Task: estimate the ML-DFT-HSE06 result for a Ba vacancy (V<sub>Ba</sub>) in LaBaSi<sub>4</sub>N<sub>7</sub> (P6<sub>3</sub>mc) (remark: further charges may be stable).
Answer: transition level above valence band (0/-1) 0.48 eV

Task: estimate the ML-r2SCAN+rVV10 with HSE06 band edges result for interstitial O in Nd3BiO6 (R-3) (remark: further charges may be stable; 4f levels left out).
Answer: transition level above valence band (0/-1) 0.79 eV

Task: estimate the ML-DFT-HSE06 result for an Y vacancy (V<sub>Y</sub>) in Y<sub>3</sub>CeNa<sub>4</sub>S<sub>8</sub> (P2<sub>1</sub>) (remark: further charges may be stable).
Answer: transition level above valence band (0/-1) 0.82 eV

Q: What does ML-DFT-HSE06 give for O at the P position (O<sub>P</sub>) in CdP<sub>2</sub> (I4<sub>1</sub>22) (remark: further charges may be stable)?
A: The transition level above valence band (0/-1) is 1.21 eV.